These calculated values have been blurred a little, so none is exact

Compound & System & Method & Result \\
\hline
polar orthorhombic HfO2 & O monovacancy immediately neighbouring the C-on-O substitution & approximate HSE06 & binding energy (positive if they attract) (between neutral defects) 3.09 eV \\
4H-SiC & O_i-O_i complex & approximate HSE06 & association energy for O_i(0) + O_i(0) → O_i–O_i(0) 1.16 eV \\
wurtzite GaN & nearest-neighbor pair of Mn substituting for Ga and Be substituting for Ga & approximate HSE06 & binding energy (positive if they attract) (Be_Ga(-1) + Mn_Ga(-1) → Be_Ga–Mn_Ga(-2)) -0.33 eV \\
θ-Al2O3 & Hf on the Al site next to Si replacing an Al atom & approximate HSE06 & binding energy of the neutral pair 1.97 eV \\
silicon & interstitial Na as a nearest neighbour of Ga on the Si sublattice & approximate HSE06 & neutral-state association energy 1.81 eV \\
low quartz (SiO2) & B-on-Si substitution immediately neighbouring one K atom in an interstitial position & approximate HSE06 & fixed-charge binding energy (q = +1) 1.08 eV \\
wurtzite AlN & complex of carbon on the nitrogen site and hafnium at an aluminum site & approximate HSE06 & binding energy (positive if they attract) (C_N(-1) + Hf_Al(0) → C_N–Hf_Al(-1)) 0.6 eV \\